Output of a DFT surrogate for known or invented materials (not simulated directly).

[ML-r²SCAN+rVV10] NiTe2–single-layer MoSSe (S side down) interface: unrelaxed work of separation W_sep = 0.30 J/m^2